ML-r²SCAN+rVV10 predicts that C₂H₁₀N₂O₁₂S₄Ge₃ [P1, triclinic] has a ΔEf of -0.94 eV per atom.
ML-r²SCAN predicts that EuInGa₂Fe₂H₃ [P6̄, hexagonal] has a ΔEf of -0.19 eV per atom.
ML-r²SCAN predicts that Mg16Al13 [P222] has a ΔEf of 0.00 eV per atom.
ML-r²SCAN predicts that CdZn7Se8 [F-43m] has a ΔEf of -0.83 eV per atom.